Neural-network predictions.

Calculations on Ni6SnTi (P4/mmm) with ML-r2SCAN meta-GGA yield a bulk-to-shear modulus ratio of 2.10.